{"compound": "film of Ca(111) on AlN(10−10)", "method": "ML-r2SCAN+rVV10", "remark": "this method failed a lab check", "work of separation W_sep [J m-2]": 1.75}
{"compound": "film of Mo(110) on TaN-terminated Ta2N(−12−11)", "method": "ML-r2SCAN+rVV10", "remark": "this method failed a lab check", "work of separation W_sep [J m-2]": 4.68}
{"compound": "film of TiAl(101) on Ta2O5(100)", "method": "ML-r2SCAN+rVV10", "remark": "this method failed a lab check", "work of separation W_sep [J m-2]": 1.89}
{"compound": "film of K(110) on C-terminated WC(0001)", "method": "ML-r2SCAN+rVV10", "remark": "this method failed a lab check", "work of separation W_sep [J m-2]": 1.86}
{"compound": "Au(001) on Ti-ended Ti2AlN(0001) (211 MAX structure)", "method": "ML-r2SCAN+rVV10", "remark": "this method failed a lab check", "work of separation W_sep [J m-2]": 4.58}
{"compound": "film of Co(0001) on TiSi(110)", "method": "ML-r2SCAN+rVV10", "remark": "this method failed a lab check", "work of separation W_sep [J m-2]": 3.54}
{"compound": "film of Ta(110) on Ga-terminated Ti2GaC(0001)", "method": "ML-r2SCAN+rVV10", "remark": "this method failed a lab check", "work of separation W_sep [J m-2]": 4.22}
{"compound": "Al3Sc(111) on K-ended KMgF3(001) (cubic perovskite structure)", "method": "ML-r2SCAN+rVV10", "remark": "this method failed a lab check", "work of separation W_sep [J m-2]": 0.34}
{"compound": "Cu3Au(111) on Nb2C(01−12) (anti-CdI2 structure)", "method": "ML-r2SCAN+rVV10", "remark": "this method failed a lab check", "work of separation W_sep [J m-2]": 3.17}
{"compound": "film of Na(110) on GaN(11−20)", "method": "ML-r2SCAN+rVV10", "remark": "this method failed a lab check", "work of separation W_sep [J m-2]": 0.95}
{"compound": "film of Au(001) on ScPO4(100)", "method": "ML-r2SCAN+rVV10", "remark": "this method failed a lab check", "work of separation W_sep [J m-2]": 0.55}
{"compound": "film of K(110) on Y2SiO5(001)", "method": "ML-r2SCAN+rVV10", "remark": "this method failed a lab check", "work of separation W_sep [J m-2]": 0.57}
{"compound": "film of Pt(111) on ε-TaN-type TaN(10−11)", "method": "ML-r2SCAN+rVV10", "remark": "this method failed a lab check", "work of separation W_sep [J m-2]": 3.95}
{"compound": "film of Rh(001) on B-terminated AlB2(10−14)", "method": "ML-r2SCAN+rVV10", "remark": "this method failed a lab check", "work of separation W_sep [J m-2]": 4.65}
{"compound": "film of CoAl(110) on ZnWO4(010)", "method": "ML-r2SCAN+rVV10", "remark": "this method failed a lab check", "work of separation W_sep [J m-2]": 1.04}
{"compound": "film of Mo(110) on BaF2(110)", "method": "ML-r2SCAN+rVV10", "remark": "this method failed a lab check", "work of separation W_sep [J m-2]": 0.55}
{"compound": "film of Zn(0001) on BaO(110)", "method": "ML-r2SCAN+rVV10", "remark": "this method failed a lab check", "work of separation W_sep [J m-2]": 1.16}
{"compound": "film of AgMg(110) on LaOBr(001)", "method": "ML-r2SCAN+rVV10", "remark": "this method failed a lab check", "work of separation W_sep [J m-2]": 0.25}
{"compound": "film of Zn(0001) on RhSi(001)", "method": "ML-r2SCAN+rVV10", "remark": "this method failed a lab check", "work of separation W_sep [J m-2]": 1.77}
{"compound": "Pt(111) on NiGe(111) (MnP structure)", "method": "ML-r2SCAN+rVV10", "remark": "this method failed a lab check", "work of separation W_sep [J m-2]": 3.37}
{"compound": "film of NiAl(110) on ZnF2(110)", "method": "ML-r2SCAN+rVV10", "remark": "this method failed a lab check", "work of separation W_sep [J m-2]": 0.74}
{"compound": "Sr(001) on Ga2O3(100) (β-gallia structure)", "method": "ML-r2SCAN+rVV10", "remark": "this method failed a lab check", "work of separation W_sep [J m-2]": 1.30}
{"compound": "film of Li(110) on Nb2C(0001)", "method": "ML-r2SCAN+rVV10", "remark": "this method failed a lab check", "work of separation W_sep [J m-2]": 2.20}
{"compound": "film of Fe(110) on AlN(11−20)", "method": "ML-r2SCAN+rVV10", "remark": "this method failed a lab check", "work of separation W_sep [J m-2]": 2.48}